Output of a DFT surrogate (not calculations)

* Zr3Ru2Ir (P4/mmm): ML-DFT (r2SCAN) least unscreened plasma energy over polarisations 4.14 eV
* SrPdSn2 (#63): ML-DFT (r2SCAN) reflectance (dip in reflectance) 41.7 %
* In4AgS2 (#63): ML-DFT (r2SCAN) interband ε2 (0.5 eV) 26.4
* Al3Rh3Zn (Cmmm): ML-DFT (r2SCAN) plasmonic quality −ε1/ε2 at 633 nm 0.24